Surrogate-model predictions for materials that may not exist (not first-principles results):

formula, symmetry, method, energy of formation [eV per atom]
MgCaP2Se6, R3, ML-r2SCAN+rVV10, -0.84
ReNa2Cl6, C2/c, ML-r²SCAN, -1.44
CaMgAuSn, F-43m, ML-r²SCAN, -0.53
V6Ba10O25, P-6, ML-r2SCAN+rVV10, -3.10